At the ML-r²SCAN level, the 6H-SiC(0001)–YGa6 interface shows a γ_int of 1.48 J/m^2.
At the ML-r²SCAN level, Na4BiInO6 (space group P2/c) shows a predicted band gap Eg of 1.91 eV.
At the ML-HSE06 level, Sc6BiSb5 (space group C2/m) shows a predicted band gap Eg of 0.00 eV.
According to ML-r2SCAN with HSE06's shift, Te0.35S0.33K0.21Si0.11 glass (remark: a learned potential made the glass; this method failed a lab check) has a predicted Tauc bandgap Eg of 1.22 eV.
According to ML-r²SCAN, MnCoB2 (space group Pnma) has a predicted band gap Eg of 0.00 eV.
According to ML-HSE06 + SOC, InAsP (P fraction 0.8125)/InAlAs (In fraction 0.25) on InP(001) (remark: this method failed a lab check) has a valence-band offset (InAs0.1875P0.8125 minus In0.25Al0.75As) of -0.01 eV.
At the ML-r2SCAN+rVV10 level, Si0.61Al0.24B0.15O1.8 glass (remark: a learned potential made the glass) shows an energy of formation of -2.93 eV atom⁻¹.
According to ML-HSE06, MgNiSnO(SbO4)2 (space group Pnma) has a predicted band gap Eg of 2.52 eV.
According to ML-r2SCAN+rVV10, YTiSb (space group I4/mmm) (remark: without LO-TO splitting) has a highest phonon wavenumber at q = 0 (without LO–TO splitting) of 242 cm^-1.
At the ML-r²SCAN level, La8BiAl2 (space group C2/m) shows an incompressibility of 36.1 GPa.
At the ML-r²SCAN level, ScHf3Pd4 (space group P4/mmm) shows an E_f of -0.68 eV atom⁻¹.
According to ML-r²SCAN, a Cr3PtP4(10-2) slab (space group Pm) has a work function of 4.93 eV.
According to ML-HSE06, amorphous Ge80Mg17Y3 oxide (remark: a learned potential made the glass) has a predicted Eg (with band tails) of 4.52 eV.
At the ML-r²SCAN level, Zr and La on each other's sites in La2ZrY9 (space group P4/mmm) (charge: 0) shows a total energy change on exchanging the positions of two nearby atoms of 0.12 eV.
According to ML-r2SCAN+rVV10 with HSE06 band edges, the hexagonal GaN(10-10)/CaTiO3(010) heterojunction, lattice match 3 has a valence-band offset (GaN minus CaTiO3) of 1.41 eV.
According to ML-r2SCAN+U, Ce2CdS2As2 (space group P42/nmc) (remark: without LO-TO splitting) has a highest phonon wavenumber at q = 0 (without LO–TO splitting) of 277 cm^-1.
According to ML-r²SCAN, Al-La-Zr-O glass (cation ratio Al:La:Zr = 66:19:15) (remark: a learned potential made the glass) has a static dielectric constant ε0 of 14.1.
At the ML-r2SCAN+rVV10 with HSE06 band edges level, a TiSi2(001) (Fddd)/MgO(100) stack (remark: this method failed a lab check) shows a Schottky barrier height for electrons of 2.73 eV.
According to ML-r²SCAN, a dilute Ni solute in W (space group Pm-3n) has an impurity solution energy relative to its pure element of 0.68 eV.
At the ML-r²SCAN level, a HgNb2O6(110) slab (space group P-1) shows a valence band maximum below the vacuum level of 7.78 eV.
According to ML-r²SCAN, a Mg2HgCdSe4(010) slab (space group Pmm2) has a surface energy γ of 0.35 J/m^2.
According to an ML model of a dielectric-dependent hybrid + SOC, NaTaO3/Ba0.5Ca0.5SnO3 on NaNbO3(001) (remark: this method failed a lab check) has a valence-band offset (NaTaO3 minus Ba0.5Ca0.5SnO3) of 0.25 eV.
At the ML-r2SCAN with HSE06's shift level, Nb0.46La0.37Ba0.17O1.88 glass (remark: a learned potential made the glass; this method failed a lab check) shows a predicted Tauc bandgap Eg of 4.74 eV.
According to ML-r2SCAN+rVV10 with HSE06 band edges, the CaNb2O6(010)/ZnSiN2(100) heterojunction, lattice match 2 has a valence-band offset (CaNb2O6 minus ZnSiN2) of -1.63 eV.
At the ML-HSE06 level, C22H15Br2O6As (space group P1) shows a predicted band gap Eg of 3.96 eV.
At the ML-r²SCAN level, NdBiO3 (space group R-3) shows an elastic shear modulus of 25.2 GPa.
At the ML-r2SCAN+rVV10 with HSE06 band edges level, the Pt(100)/1L-BiOBr junction (remark: this method failed a lab check) shows a Schottky barrier height for electrons of -0.15 eV.
At the ML-r²SCAN level, Cu4InAl (space group F-43m) shows an intrinsic resistivity at 300 K of 7.8 μΩ-cm.
According to ML-r²SCAN, amorphous SiO2/HfO2 with an oxide layer of 50% Tm and 50% W (remark: a learned potential made the glass; this method failed a lab check; the HfO2 is largely crystalline) has a Vth shift of -0.120 V.
According to an ML model of a dielectric-dependent hybrid + SOC, Ba0.5Pb0.5ZrO3/PbZr0.5Ti0.5O3 on LaAl0.25Sc0.75O3(001) (remark: this method failed a lab check) has a valence-band offset (Ba0.5Pb0.5ZrO3 minus PbZr0.5Ti0.5O3) of -0.25 eV.
According to an ML model of a dielectric-dependent hybrid + SOC, Sr0.5Pb0.5SnO3/Sr0.5Pb0.5HfO3 on BiGa0.75In0.25O3(001) (remark: this method failed a lab check) has a conduction-band offset (Sr0.5Pb0.5HfO3 minus Sr0.5Pb0.5SnO3) of 0.96 eV.
At the ML-r2SCAN+rVV10 with HSE06 band edges level, the LaOCl(001)/SnO2(100) heterojunction, lattice match 3 shows a valence-band offset (LaOCl minus SnO2) of 0.83 eV.